However they are worded, all statements below give machine-learned estimates of the named method's results, not calculations or measurements. Some random noise has been added.

With exchange and correlation described by ML-r2SCAN, the dopant segregation energy (best interface site relative to the semiconductor interior, negative if the interface is preferred) for the Co_i defect at the interface between CaSi (CrB type) and SiGe(001) (remark: an idealized interface) is about -1.2 eV.
Here the interface segregation energy (referenced to the dopant inside the semiconductor, negative if the best interface site attracts it) for P on the Si sublattice at the boundary between Si3Ge(001) and a film of amorphous Al0.5Ca0.5O0.91N0.23 (remark: an idealized interface; a learned potential made the glass) is given by ML-r2SCAN as -0.4 eV.
If you need the segregation energy (minimum dopant energy over interface sites minus its energy within the semiconductor) for a single Ni interstitial at the ZrW2/Si(110) interface (remark: an idealized interface), ML-r2SCAN gives -2.0 eV.
Checked the ML-r2SCAN segregation energy (best interface site versus semiconductor bulk, negative values favour pile-up) for Te substituting for Si placed at the Mg-on-Si(110) interface (remark: an idealized interface) and got about -1.9 eV.
Checked the ML-r2SCAN best-site segregation energy for the Si-on-Ge substitution at the boundary between Ge(110) and a film of CaGe (remark: an idealized interface) and got 0.0 eV.
Estimated segregation energy (dopant energy at the best interface site minus that inside the semiconductor) for the C_Ge substitutional defect at the interface of La on Ge(001) (remark: an idealized interface) (ML-r2SCAN): -1.9 eV.
ML-r2SCAN interface segregation energy (referenced to the dopant inside the semiconductor, negative if the best interface site attracts it) for an extra Au atom between lattice sites at the boundary between SiGe(110) and a film of Ir (remark: an idealized interface): -1.95 eV.
Property: solute segregation energy (energy with the dopant at its preferred interface site less that with it in the semiconductor); system: the ZrW2/Si(110) interface with the Mg-on-Si substitution (remark: an idealized interface); ML-r2SCAN value: about -3.71 eV.
The ML-r2SCAN result for the segregation energy (best interface site versus semiconductor bulk, negative values favour pile-up) of the Zn_Si substitutional defect at the junction of Cr3Si and SiGe(110) (remark: an idealized interface) is about -1.05 eV.
Note that the ML-r2SCAN best-site segregation energy (interface minus semiconductor interior) for As at a site normally held by Si at the junction of HfGe2 and Si(001) (remark: an idealized interface) is -0.9 eV.
In ML-r2SCAN, the energy of segregation (dopant at the optimal interface site minus dopant in the semiconductor) associated with an interstitial Na atom at the interface that SiGe(001) forms with Zn (remark: an idealized interface) is -1.9 eV.
Modelling MoAl5 (relaxed from COD 1522874) on Si(111) with the Co_i defect at the interface (remark: an idealized interface) with ML-r2SCAN, one finds that the interface segregation energy (referenced to the dopant inside the semiconductor, negative if the best interface site attracts it) is about -2.55 eV.
The dopant segregation energy (best interface site relative to the semiconductor interior, negative if the interface is preferred) for an interface between La and Si(111) containing an extra Ti atom between lattice sites (remark: an idealized interface), according to ML-r2SCAN, is about -0.9 eV.
For a single Al atom replacing Si located at the Si(001)/amorphous CaO boundary (remark: an idealized interface; a learned potential made the glass), the segregation energy (minimum dopant energy over interface sites minus its energy within the semiconductor) at the ML-r2SCAN level of theory is -0.56 eV.
Evaluating the segregation energy (negative when the best interface site is more stable than a site inside the semiconductor) for Zn substituting for Si at the boundary between Si(001) and a film of PdGa (remark: an idealized interface) with ML-r2SCAN gives -1.5 eV.
The segregation energy (minimum dopant energy over interface sites minus its energy within the semiconductor) that ML-r2SCAN assigns to an extra Co atom between lattice sites at the V4As3 (relaxed from COD 1527137)/Si(111) interface (remark: an idealized interface) is -2.3 eV.
Method: ML-r2SCAN; property: segregation energy; structure: the B_Si substitutional defect located at the SiGe(110)/Sb boundary (remark: an idealized interface); value: -0.5 eV.
